At the ML-r2SCAN meta-GGA level, Li2AsInS4 (P2/c) shows a static dielectric constant of 55.0.

At the ML-r²SCANh level, Bi2Pb4Te7 (R-3m, no. 166) shows a static dielectric constant of 123.

According to ML-HSE06 hybrid DFT, C2O5Sr (C2/c, no. 15) has a static dielectric constant of 5.70.

At the ML-r2SCAN meta-GGA level, Ag2CdSeSnTe3 (Cm, no. 8) shows a static dielectric constant of 13.8.

According to ML-r2SCAN meta-GGA, OSb2Sr2Zn2 (P63/mmc, no. 194) has a static dielectric constant of 17.6.

At the ML-r²SCANh level, AlMoO7V (Pnma, no. 62) shows a static dielectric constant of 8.5.

According to ML-r2SCAN meta-GGA, NdAl(BO3)2 (R-3) has a static dielectric constant of 13.0.

At the ML-r²SCAN and HSE06 level, CoCu2O6Te (Ibca, no. 73) shows a static dielectric constant of 11.4.

At the ML-r²SCAN+U and HSE06 level, ZnFe(CO3)2 (P-1) shows a static dielectric constant of 9.0.

According to ML-r2SCAN meta-GGA, LaB3O6 (P21/c) has a static dielectric constant of 12.1.

At the ML-r2SCAN meta-GGA level, O12Sc2Se4Zn (Pc, no. 7) shows a static dielectric constant of 9.8.

At the ML-r2SCAN meta-GGA level, Eu2S4Si (P21/m, no. 11) shows a static dielectric constant of 11.8.

According to ML-r²SCAN+U, with HSE06's ε∞, AlB2O6W (R-3, no. 148) has a static dielectric constant of 7.9.

At the ML-r²SCAN and r²SCAN+rVV10 level, F5Sb (C2/c, no. 15) shows a static dielectric constant of 4.89.

At the ML-r2SCAN meta-GGA level, BaO6PdS (Pm, no. 6) shows a static dielectric constant of 10.1.

According to ML-r²SCAN and r²SCAN+rVV10, FGaO (Pmmn, no. 59) has a static dielectric constant of 8.5.

According to ML-r2SCAN meta-GGA, AlBi2CuS5 (Pnma, no. 62) has a static dielectric constant of 26.1.

According to ML-r²SCAN+U, MoO6U (P21, no. 4) has a static dielectric constant of 12.8.

According to ML-r2SCAN meta-GGA, LiIn14RuO24 (P-1) has a static dielectric constant of 16.0.

At the ML-r2SCAN meta-GGA level, Cl2CsNbO2 (Pc, no. 7) shows a static dielectric constant of 11.6.

At the ML-r2SCAN meta-GGA level, CdCu3O12Ti4 (Im-3, no. 204) shows a static dielectric constant of 183.

According to ML-r2SCAN meta-GGA, La3S8SeY3 (P-3m1, no. 164) has a static dielectric constant of 15.7.

According to ML-r²SCANh, As4CdGaInSi (Pc, no. 7) has a static dielectric constant of 13.1.

According to ML-r2SCAN meta-GGA, CsN4ScZr2 (R-3m, no. 166) has a static dielectric constant of 48.7.